These calculated values have been blurred a little, so none is exact

- monoclinic HfO2, complex of Al in place of one Hf atom and an O vacancy: approximate HSE06 +2/+1 level relative to the VBM 0.7 eV
- wurtzite AlN (space group P63mc), one Sc atom in place of a host Al atom and a single Sc atom replacing Al on neighbouring sites: approximate HSE06 ε(0/-1) − E_V 5.67 eV
- α-Al2O3, C_Al-La_Al complex: approximate HSE06 transition level above valence band (+2/+1) 1.45 eV
- wurtzite BeO, B_Be-Li_Be pair: approximate HSE06 (remark: some electrons of B_Be–Li_Be(-4) may be the host's own; B_Be–Li_Be(-4) may not be converged) transition level for -2/-4 relative to the VBM 9.34 eV
- 4H-SiC (space group P63mc), Be_Si-Ti_Si pair: approximate HSE06 position of the -1/-2 level above the VBM 1.46 eV
- wurtzite GaN (space group P63mc), As_N-Mg_Ga pair: approximate HSE06 (remark: As_N–Mg_Ga can rearrange into a lower defect) ε(0/-1) above the valence band maximum 1.47 eV
- α-quartz SiO2, Zr at a Si site paired with an extra, interstitial F atom: approximate HSE06 (remark: Zr_Si–F_i can rearrange into a lower defect) thermodynamic charge transition level (0/-1) from the valence band 1.84 eV
- rock-salt MgO, 1NN complex of Al on the Mg sublattice with Ti occupying one Mg site: approximate HSE06 thermodynamic charge transition level (+2/+1) from the valence band 4.29 eV
- tungstenite (WS2) (space group P63/mmc), Cl on S's site: approximate HSE06 (remark: at or just beyond a band edge in HSE06) position of the 0/-1 level above the VBM 1.84 eV
- HfZrO4 (space group Pc), nearest-neighbour configuration of one Mg atom in place of a host Hf atom and an interstitial H atom, an ordered alloy: approximate HSE06 (remark: the host may rearrange around Mg_Hf–H_i(+1)) transition level for +1/-1 relative to the VBM 1.5 eV
- zinc-blende SiGe, Ge vacancy in the first coordination shell of the P_Si substitutional defect, an ordered alloy: approximate HSE06 (remark: P_Si–v_Ge(-1) can rearrange into a lower defect; P_Si–v_Ge(-2) can rearrange into a lower defect) -1/-2 level, VBM-referenced 1.39 eV
- ZnTe (space group F-43m), Cl_Te substitution: approximate HSE06 (remark: the host may rearrange around Cl_Te(-1)) +1/-1 thermodynamic level (from VBM) 1.71 eV
- zinc-blende ZnS, Al on Zn's site next to interstitial H: approximate HSE06 transition level above valence band (+2/0) 1.49 eV
- germanium, Sn substituting for Ge next to a missing Ge atom: approximate HSE06 -1/-2 level, VBM-referenced -0.06 eV
- monoclinic ZrO2, nearest-neighbour pair of one Cl atom in place of a host O atom and C substituting for O: approximate HSE06 (remark: a level of C_O–Cl_O may be missing) energy of the +4/+3 transition above the valence band top 2.16 eV
- β-Ga2O3, calcium replacing a gallium atom paired with zirconium substituting for gallium: approximate HSE06 location of ε(+1/0) above the valence band edge 0.6 eV